Properties predicted by machine learning for materials that may not exist (not simulated directly).

When the rhombohedral Lu2MnSn2 (10-11) surface (R32) is calculated with an ML model of the study of adsorption in HSE06+D4 (starting from r²SCAN's structures), the HSE06-D4 adsorption energy of CO is -1.9 eV. We ran ML-r²SCAN with HSE06 band edges on a Pb substitutional on Bi (Pb_Bi) in monoclinic CaBi2O4 (C2/c) (remark: further charges may be stable) and found that its acceptor ionization energy (0/-1) is 1.1 eV. We ran ML-r²SCAN+rVV10 with HSE06 band edges on V(110) deposited on CaWO4(001) and found that its φBn is 1.1 eV. We ran ML-DFT (r2SCAN) on rhombohedral CsRaBiTeO6 (R-3m) (remark: without LO-TO splitting) and found that its highest-frequency Γ mode without LO–TO splitting is 681 1/cm. We ran ML-r²SCAN+rVV10 with HSE06 band edges on the P6_3/m PrBr3(10-10)/F-43m GaN(110) heterojunction (remark: 4f levels left out) and found that its valence band discontinuity ΔEv (positive if higher in the film) is -1.1 eV. When La(111) on BeAl2O4(101) (olivine structure) is calculated with ML-r²SCAN+rVV10 (remark: this method failed a lab check), the work of separation W_sep is 1.8 J m-2. We ran ML-r²SCAN+rVV10 with HSE06 band edges on the Fm-3m TiN(100)/P-4m2 AlGaAs2(100) [zincblende (110)] interface (remark: this method failed a lab check) and found that its φBn is 1.1 eV. When La6CoTl2 (Amm2) is calculated with ML-r²SCAN+rVV10, the G is 16 GPa. We ran ML-r²SCAN+rVV10 on a neutral Li vacancy defect (Vac_Li) in monoclinic LiHg2InS4 (Cm) (Li-rich) and found that its defect formation energy is 3.4 eV. We ran ML-r²SCAN+rVV10 with HSE06 band edges on the C2/m Lu2Si2O7(110)/R-3m KSmS2(10-14) heterojunction (remark: 4f levels left out) and found that its valence band discontinuity ΔEv (positive if higher in the film) is -2.2 eV. When the orthorhombic La20Zn10S2N3 (0 1 1) surface (Imm2) is calculated with ML-DFT (r2SCAN), the surface energy σ is 0.8 J m-2. We ran ML-DFT (r2SCAN) on melt-quenched amorphous CoNbAlTa (atomic ratio Co:Nb:Al:Ta = 55:20:15:10) (remark: a learned potential made the glass) and found that its per-atom formation energy is 0.0 eV per atom. When NaCa2Si3O8(OH) (P-1) is calculated with ML-DFT (r2SCAN), the average electron effective mass is 0.5 m_0. We ran ML-HSE06+SOC on an InGaAs (In fraction 0.3125)/In0.4375Al0.5625As0.625P0.375 heterostructure, (001) orientation, at the in-plane lattice constant of InP (remark: this method failed a lab check) and found that its valence band discontinuity ΔEv (positive if higher in the first layer) is 0.4 eV. When monoclinic ScSbTe3 (P2_1/m) is calculated with ML-r²SCAN+rVV10, the ΔHf is -0.8 eV per atom. When Ti5Sn3/Si(001) is calculated with ML-r²SCAN with HSE06 band edges (remark: this method failed a lab check), the φBn is 0.3 eV.